Surrogate-model predictions

Q: What does surrogate hybrid DFT (HSE06) give for a defect pair of a chromium interstitial and boron on the zirconium site in monoclinic HfZrO4 [Pc] (ordered alloy structure) (remark: shallow levels aren't counted)?
A: The transition level above valence band (-1/-2) is 4.91 eV.

Q: What does estimated hybrid DFT (HSE06) give for a defect pair of cadmium on the zirconium site and barium on the zirconium site in monoclinic ZrO2 (remark: shallow levels aren't counted)?
A: The transition level above valence band (+1/0) is 0.61 eV.

Q: What does ML-hybrid DFT (HSE06) give for a defect pair of a copper interstitial and the aluminum vacancy in alpha-Al2O3 (remark: shallow levels aren't counted)?
A: The transition level above valence band (+2/+1) is 0.66 eV.

Q: What does surrogate hybrid DFT (HSE06) give for a defect pair of a vanadium interstitial and phosphorus on a lattice site in Si (remark: shallow levels aren't counted)?
A: The transition level above valence band (+1/0) is 0.82 eV.